Rough figures, taken from calculations and perturbed at random

| crystal | space group | system | theory | remark | result |
|---|---|---|---|---|---|
| MgO | Fm-3m | B on Mg's site next to Ga on Mg's site | approximate HSE06 | B_Mg–Ga_Mg(-3) has rearranged away from the named sites; the host may rearrange around B_Mg–Ga_Mg(-3); some electrons of B_Mg–Ga_Mg(-3) may be the host's own; some electrons of B_Mg(-2) may be the host's own | energy lowering upon pairing, B_Mg(-2) + Ga_Mg(-1) → B_Mg–Ga_Mg(-3) 1.49 eV |
| beta-Si3N4 | - | Al on Si's site next to C on Si's site | approximate HSE06 | - | binding energy (Fermi level at mid-gap) 0.38 eV |
| HfO2 | P21/c | +3 state of Fe(i), monoclinic, unpaired electrons: 3 | approximate r2SCAN | If the spin changes on the way, to 5 unpaired electrons, the barrier in r2SCAN could be as low as 3.09 eV; If the spin changes on the way, to 5 unpaired electrons, the barrier in HSE06 could be as low as 2.86 eV | activation energy for migration (in all three dimensions) 3.63 eV |
| α-Al2O3 | R-3c | complex of germanium at an aluminum site and substitutional lanthanum on the aluminum sublattice | approximate HSE06 | - | binding energy of the +1 complex 0.56 eV |